Neural-network predictions for real and hypothetical materials:

When a-Zr$_{0.76}$Ga$_{0.24}$O$_{1.88}$ is calculated with ML-r2SCAN+rVV10 (remark: a learned potential made the glass), the density is 5.43 g/cm³.

We ran ML-r2SCAN+rVV10 with HSE06 band edges on Rh (001) deposited on matlockite-type LaOBr (001) and found that its electron barrier is 1.69 eV.

When cubic MgAu (110)/orthorhombic MgGeN$_{2}$ (100) is calculated with ML-r2SCAN+rVV10 (remark: this method failed a lab check), the work of separation is 1.79 J/m².

We ran ML-r2SCAN+rVV10 on Ru$_{3}$P$_{4}$ (space group P$\bar{3}$m1, No. 164) and found that its predicted band gap is 0.00 eV.

We ran ML-r2SCAN+rVV10 on Pb (001) deposited on CuAl2-type Ta$_{2}$Si (112) (remark: this method failed a lab check) and found that its work of separation is 1.87 J/m².

We ran ML-r2SCAN+D3 on a-Ga$_{29}$Sb$_{19}$Te$_{52}$ (remark: a learned potential made the glass) and found that its formation energy is -0.19 eV/atom.

We ran ML-HSE on the Sb$_{\mathrm{Sn}}$ defect in Ca$_{2}$TiSnSi$_{2}$O$_{10}$ (space group P$\bar{1}$, No. 2) (remark: further charges may be stable) and found that its transition level above valence band (0/-1) is 4.63 eV.

When Ca4Cu2Sb6Pd2Pt11 (space group P-31m) is calculated with ML-r²SCAN, the plasma frequency is 3.55 eV.

We ran ML-r²SCAN on a (11$\bar{2}$)-oriented LiTaSiO$_{5}$ surface (space group C2/c, No. 15) and found that its surface energy is 1.18 J/m2.

When the Ga$_{0.8125}$In$_{0.1875}$As/In$_{0.4375}$Al$_{0.5}$Ga$_{0.0625}$As interface, coherently strained to (001)-oriented In$_{0.3125}$Al$_{0.6875}$As is calculated with ML-HSE06 + spin-orbit coupling (remark: this method failed a lab check), the electron barrier from the first layer into the second is 0.38 eV.

We ran ML-HSE on the As$_{\mathrm{Se}}$ defect in Au$_{2}$Se$_{9}$ (space group P$\bar{1}$, No. 2) (remark: further charges may be stable) and found that its transition level above valence band (+1/0) is 0.16 eV.

When K0.5Ag0.5SbO3/SrTiO3 on SrTiO3(001) is calculated with an ML model of a dielectric-dependent hybrid + spin-orbit coupling (remark: this method failed a lab check), the hole barrier from the first layer into the second is 0.16 eV.

When KIn$_{5}$S$_{8}$ (space group C2/m, No. 12) is calculated with ML-r2SCAN+rVV10 (remark: without LO-TO splitting), the highest zone-center phonon is 354 cm-1.

We ran ML-HSE on BaCa(O2)2 (space group P4/mmm) and found that its electronic permittivity is 3.12.

We ran ML-r²SCAN on ScTiIrZn (space group F-43m) and found that its plasma frequency is 2.38 eV.

When a neutral Zn vacancy in LaZnAl2Si (space group I4mm) (Zn-rich) is calculated with ML-r²SCAN, the formation energy is 0.89 eV.

When a (10$\bar{2}$)-oriented BiPO$_{4}$ surface (space group P2$_{1}$/c, No. 14) (from the bulk band edges) is calculated with ML-r²SCAN, the ionization potential is 7.78 eV.

We ran ML-HSE06 + spin-orbit coupling on the In$_{0.0625}$Ga$_{0.9375}$As$_{0.125}$P$_{0.875}$/ZnTe$_{0.125}$Se$_{0.875}$ interface, coherently strained to (001)-oriented GaAs (remark: this method failed a lab check) and found that its electron barrier from the first layer into the second is -0.04 eV.

When amorphous Zn40Sn29Al18Si13 oxide is calculated with ML-r2SCAN+rVV10 (remark: a learned potential made the glass), the density is 5.09 g/cm³.

We ran ML-r²SCAN on Ge3As2PSe3 (space group P21) and found that its hole mass is 1.16 m_e.

When MAX-phase Ti$_{2}$AlN (0001)/trigonal SrMg$_{2}$Bi$_{2}$ (0001) is calculated with ML-r2SCAN+rVV10 (remark: this method failed a lab check), the work of separation is 2.03 J/m².

When Ba$_{9}$Sc$_{2}$Zn$_{22}$AgPt$_{6}$ (space group C2, No. 5) is calculated with ML-r²SCAN, the bulk modulus is 49.0 GPa.

When TbCuGa$_{2}$ (space group Cmcm, No. 63) is calculated with ML-r²SCAN, the shear modulus is 56 GPa.

When a (11$\bar{2}$1)-oriented Hf$_{4}$Ti$_{9}$FeSn surface (space group P$\bar{6}$2m, No. 189) is calculated with ML-r²SCAN, the work function is 3.75 eV.

When La$_{2}$V$_{3}$Ni$_{25}$Pt$_{30}$ (space group Cmmm, No. 65) is calculated with ML-r²SCAN (remark: without LO-TO splitting), the highest zone-center phonon is 290 cm-1.

When KCu$_{2}$MoCl$_{8}$ (space group P$\bar{1}$, No. 2) is calculated with ML-r2SCAN+U+rVV10, the electron effective mass is 8.0 m_e.

We ran ML-PBEsol + spin-orbit coupling on MnPd$_{3}$Te$_{8}$ (space group C2/m, No. 12) and found that its resistivity at 300 K is 42.6 μΩ cm.

When a dilute V solute in Al (space group Fm-3m) is calculated with ML-r²SCAN, the heat of solution from its element is -0.74 eV.

When monolayer MoSi$_{2}$N$_{4}$/Cr (100) is calculated with ML-r2SCAN+rVV10, the unrelaxed work of separation is 1.27 J/m².

We ran ML-r2SCAN+rVV10 on hexagonal Cd (0001)/skutterudite IrSb$_{3}$ (110), fit 2 (remark: this method failed a lab check) and found that its work of separation is 1.36 J/m².

We ran ML-r2SCAN with HSE06 band edges on the V$_{\mathrm{Na}}$ defect in Na$_{6}$SrCl$_{8}$ (space group Fm$\bar{3}$m, No. 225) (Δμ at the growth limit of lowest defect ΔH$_{f}$) (remark: further charges may be stable) and found that its formation energy with Fermi level in mid gap is 0.08 eV.

When LaNi$_{2}$Al$_{4}$Si (space group Pmmm, No. 47) is calculated with ML-r²SCAN, the shear modulus is 72 GPa.